Q: What does ML-r²SCAN give for Sc6IrAs2 (space group P-62m, No. 189)?
A: The square root of the mean-square Fermi velocity is 2.29 ×10⁵ m/s.

Task: estimate the ML-r²SCAN result for SrBaInSi (space group Amm2, No. 38).
Answer: max. plasma freq. 2.82 eV

Q: What does ML-r²SCAN give for Sr2NBr (space group R-3m, No. 166)?
A: The electron polaron effective mass is 0.77 m_e.

Task: estimate the ML-r²SCAN result for ZrTaFeRu (space group P4mm, No. 99).
Answer: bulk resistivity × electron mean free path 14.7 ×10⁻¹⁶ Ω m²

Task: estimate the ML-r²SCAN result for ScAlPo3Ge2O16 (space group C2/m).
Answer: ω_LO,max 779 1/cm

Task: estimate the ML-r²SCAN result for Ir8Si (space group I4/mmm, No. 139).
Answer: opaque-surface solar absorptance α_sol 27.1 %

Task: estimate the ML-r²SCAN result for RaCo(SeO3)2 (space group Pmn21, No. 31).
Answer: ρ_calc 5.78 g/cc

Q: What does ML-r²SCAN give for BiVTe2 (space group P-1, No. 2)?
A: The d(log moment)/d(log volume) is 0.51.